Estimates from a network trained on simulations for known or invented materials (not first-principles results).

[ML-r2SCAN meta-GGA] CuPb3Ge5O14 (space group C2/c, No. 15): hole density of states mass = 8.5 m_e
[ML-r2SCAN meta-GGA] CrAlS3 (space group Pnma, No. 62): vibrational free energy (600 K) = -79 meV/atom
[ML-r2SCAN meta-GGA] Y3CuSi5SnPd5 (space group P-62m, No. 189): permittivity at 633 nm (ε2) = 14.9
[ML-r2SCAN+rVV10] InGaO3(10-12) with an In(101) overlayer, fit 3: shortest distance across = 2.15 Å
[ML-r2SCAN meta-GGA] AlZrHf10N12 (space group Pnna, No. 52), (011)-oriented surface: tensile surface stress averaged over directions = 2.25 N/m
[ML-r2SCAN meta-GGA] La2Ca2O5 (space group Pnma, No. 62), at 300 K: median speed (heat carriers) = 2.61 km/s
[ML-r2SCAN meta-GGA] ZrSc2S (space group P63/mmc, No. 194): permittivity at 633 nm (ε1) = 1.4
[ML-r2SCAN meta-GGA] ZnAg8 (space group I4/mmm): mean interband ε2 from 800 to 2500 nm = 13.3
[ML-r2SCAN meta-GGA] Ca2SbGe2 (space group C2/m, No. 12): least unscreened plasma energy over polarisations = 1.45 eV
[ML-r2SCAN meta-GGA] Al4InZn3Ca2 (space group P-4m2, No. 115): permittivity at 633 nm (ε2) = 27.9
[ML-r2SCAN+U shifted to the HSE06 gap] Ti2CrSr3O9 (space group C2/m, No. 12): efficiency of an ideal solar cell 0.5 μm thick by direct absorption = 9.0 %
[ML-r2SCAN meta-GGA] Mn8Ti2Ca (space group P1, No. 1): plasmonic quality −ε1/ε2 at 633 nm = 0.02